formula, symmetry, method, plasma frequency [eV]
rock-salt PdC, -, ML-r²SCAN, 7.42
Mg8Al4CoSn3, Pbcm, ML-r²SCAN, 3.26